Approximate values from a learned model.

- orthorhombic Y2Ni9Al [Cmmm, orthorhombic]: ML-r2SCAN meta-GGA v_F,rms 3.05 ×10⁵ m/s
- orthorhombic LaPdIn [Pnma, orthorhombic]: ML-r2SCAN meta-GGA constant-volume specific heat capacity at 298 K 0.204 J/(g K)
- MnSbSe2F [C2/m]: ML-r²SCAN+rVV10 and PBEsol+U wavenumber ν̃ of the most intense IR line 197 cm⁻¹
- Ba2NiF6 [Cmce], at 300 K: ML-r2SCAN meta-GGA κ_L along c 1.48 W/(m·K)
- hexagonal Nb5SeB2 [P-62m, hexagonal]: ML-r2SCAN meta-GGA optical reflectivity R at 450 nm 49.9 %
- trigonal AgMgInF6 [P-31c, trigonal]: ML-HSE06 hybrid DFT index of refraction 1.471
- Nb2SbAs3Pb5C2O20 [P-1]: ML-r2SCAN meta-GGA electron effective mass along the c axis 1.77 m_e
- Sn4MgScO2 [P-6m2]: ML-r2SCAN meta-GGA v_F,rms 11.1 ×10⁵ m/s
- monoclinic Hg15Bi10Te4S6Cl40 [Cc, monoclinic]: ML-r²SCAN+rVV10 mean atomic volume 28.2 Å3/atom
- orthorhombic SrLaAgO2Se [Cmcm, orthorhombic]: ML-r²SCAN+rVV10 elastic stiffness constant C11 138 GPa
- triclinic MgSc5Al12In5O34 [P-1, triclinic]: ML-r2SCAN meta-GGA elastic stiffness constant C33 311 GPa
- monoclinic SrGaSbO5 [C2/c, monoclinic]: ML-r²SCAN shifted to the HSE06 gap optical absorption coefficient for vertical transitions at a wavelength of 589 nm 0.0 per μm
- monoclinic Sr2Ir2In3Mg [Cm, monoclinic]: ML-r2SCAN meta-GGA ħω of the lowest plasmon 11.7 eV
- Gd2TiBe2FeSiO10 [P-1], at 300 K: ML-r²SCAN+U κ_L along c 5.2 W/(m·K)
- triclinic Bi3AsO7 [P-1, triclinic], bismuth self-interstitial (Bi_i), in the growth that favours it most: ML-r²SCAN with HSE06 band edges (remark: further charges may be stable) E_f(q = +1, E_F = E_VBM) 2.23 eV
- monoclinic Bi2O3(010)/MgSe(110) [F-43m] interface: ML-r²SCAN+rVV10 with HSE06 band edges CBM of the film relative to the substrate -0.79 eV
- triclinic La12Ga20O47Te [P1, triclinic]: ML-HSE06 hybrid DFT predicted direct gap E_g^dir 3.06 eV
- tetragonal MnAu2 [I4/mmm, tetragonal]: ML-r2SCAN meta-GGA DOS-weighted average phonon frequency ω_av 114 cm⁻¹
- Ni3Cu4Sr [I4/mmm]: ML-r2SCAN meta-GGA v_l 4.79 km/s
- orthorhombic ordered ScSi0.75Sn0.25 [Pmm2, orthorhombic]: ML-r2SCAN meta-GGA optical reflectivity R at 650 nm 44.3 %
- monoclinic BaCr2(SeO3)4 [P2/m, monoclinic]: ML-r²SCAN+U shifted to the HSE06 gap direct absorption onset at α = 1 μm⁻¹ 4.77 eV
- monoclinic Ca7ZnPt2O12 [C2, monoclinic]: ML-r²SCAN and HSE06 intensity of the strongest IR band 1712 km/mol
- triclinic Si24H40F2La4 [P-1, triclinic]: ML-r²SCAN+rVV10 elastic stiffness constant C13 13 GPa
- tetragonal SrAu5Ga [I-4m2, tetragonal]: ML-r2SCAN meta-GGA electronic density of states at the Fermi level N(E_F) 0.303 per eV per atom
- cubic Sr8MnW7O24 [Pm-3m, cubic]: ML-r²SCAN+U saturation magnetic polarisation J_s 0.032 T
- LaSc2P3 [P-3m1]: ML-r2SCAN meta-GGA mean interband ε″ (800–2500 nm) 9.0
- tetragonal K5Cr2Cd2Fe2Br20 [I4/mmm, tetragonal]: ML-r²SCAN+U+rVV10 shifted to the HSE06 gap birefringence at 589 nm 0.160
- tetragonal Sc2Pd2Rh5 [I4/mcm, tetragonal]: ML-r2SCAN meta-GGA ε″(633 nm) 24.2
- chalcopyrite zinc germanium nitride, neutral germanium vacancy (V_Ge), Ge-rich: ML-r2SCAN meta-GGA formation energy before geometry optimization 9.2 eV
- triclinic Sn9H19O5V [P-1, triclinic]: ML-r²SCAN+rVV10 shifted to the HSE06 gap reciprocal dispersive power 12.7
- Li2FeSiSe4 [I-42m], at 300 K: ML-r2SCAN meta-GGA specific-heat-weighted anharmonic phonon linewidth in percent of frequency 1.41
- R-3m RbTmO2(0001) on I-42d AgInTe2(001): ML-r²SCAN+rVV10 dipole-induced potential shift at the interface -3.61 eV